Estimated by a model fitted to DFT

At the ML-estimated HSE06 hybrid DFT level, the Te-P pair (Te_Si–P_C) in 4H-SiC (remark: shallow levels aren't counted) shows a (+3/+1) CTL above the VBM of 1.54 eV.

According to ML-estimated HSE06 hybrid DFT, the H-Mg pair (Hᵢ–Mg_Ge) in rutile GeO₂ has an association energy (isolated defects minus complex) for neutral defects of 3.94 eV.

At the surrogate HSE06 hybrid DFT level, the C-In pair (Cᵢ–In_Hf) in m-HfO₂ shows an association energy (isolated defects minus complex) for neutral defects of 3.15 eV.

According to estimated HSE06 hybrid DFT, the Y-P pair (Y_Zr–P_O) in m-ZrO₂ has an association energy (isolated defects minus complex) for P_O⁻¹ + Y_Zr⁻¹ → (P_O-Y_Zr)⁻² of -0.22 eV.

At the estimated HSE06 hybrid DFT level, Ag on Zr's site next to P on Zr's site in HfZrO4 (Pc) (an ordered alloy) shows an association energy (isolated defects minus complex) for Ag_Zr⁰ + P_Zr⁺² → (Ag_Zr-P_Zr)⁺² of 0.7 eV.

According to estimated HSE06 hybrid DFT, C on Al's site next to S on O's site in alpha-Al2O3 (R-3c) has an association energy (isolated defects minus complex) for C_Al⁻³ + S_O⁰ → (C_Al-S_O)⁻³ of 1.79 eV.

At the ML-HSE06 hybrid DFT level, migration of the P_Ge–V_Ge pair in diamond-cubic Ge (charge state +2) shows a migration barrier of 1.55 eV.

At the ML-predicted HSE06 hybrid DFT level, the Cu-Cr pair (Cuᵢ–Crᵢ) in diamond cubic Si (remark: shallow levels aren't counted) shows a (+1/0) CTL below the CBM of 0.07 eV.

According to estimated HSE06 hybrid DFT, the O-Be pair (Oᵢ–Be_Si) in alpha-quartz SiO₂ (P3₂21, #154) (remark: shallow levels aren't counted) has a (−1/−2) CTL below the CBM of 3.25 eV.

At the ML-predicted HSE06 hybrid DFT level, the Cu-O pair (Cuᵢ–O_N) in c-BN (remark: shallow levels aren't counted) shows a (+2/+1) CTL above the VBM of 3.01 eV.

At the ML-HSE06 hybrid DFT level, the Ti-Ga pair (Ti_Ga–Ga_As) in cubic GaAs shows an association energy (isolated defects minus complex) for Ga_As⁻¹ + Ti_Ga⁰ → (Ga_As-Ti_Ga)⁻¹ of 1.03 eV.

At the surrogate HSE06 hybrid DFT level, the vanadium interstitial neighboring a C-for-O substitution in β-Ga₂O₃ shows an association energy (isolated defects minus complex) for C_O⁰ + vanadiumᵢ⁺¹ → (C_O-vanadiumᵢ)⁺¹ of 1.78 eV.

At the surrogate HSE06 hybrid DFT level, the S-Cl pair (S_N–Cl_N) in wurtzite AlN shows an association energy (isolated defects minus complex) for Cl_N⁺² + S_N⁺¹ → (Cl_N-S_N)⁺³ of -0.95 eV.